ML estimates (not first-principles results)

With ML-r2SCAN+rVV10, we obtain for orthorhombic AgSn3Se4 (No. 65) a bulk modulus of 62 GPa.
Calculations on orthorhombic P2W3O6F16 (No. 63) with ML-r2SCAN+rVV10 yield an electron band mass of 19.6 m_e.
Calculations on a-FeMgB (atomic ratio Fe:Mg:B = 63:26:11) with ML-DFT-r2SCAN (remark: a learned potential made the glass; the modulus is about 15% above a fully relaxed glass's) yield a Young's modulus of 100 GPa.
With ML-r2SCAN+rVV10 with HSE06 band edges, we obtain for Ga2AsP(100) [zincblende (110)]/Ca4Sb2O(001) a VBO (Ga2AsP relative to Ca4Sb2O) of -0.44 eV.
Calculations on a dilute Ta solute in Fe (P63/mmc) with ML-r2SCAN+rVV10 yield a solution energy E_sol (elemental solute reference) of -0.04 eV.
With ML-r2SCAN+D3, we obtain for a-GaGeSbSe (atomic ratio Ga:Ge:Sb:Se = 10:28:16:46) (remark: a learned potential made the glass) a form. energy of -0.18 eV per atom.
Calculations on Lu5Si3 on Ga2AsSb(001) with ML-DFT-r2SCAN yield an interfacial energy γ of -0.37 J/m².
Calculations on a dilute Pd solute in fcc silver with ML-DFT-r2SCAN yield a solution energy E_sol (elemental solute reference) of -0.22 eV.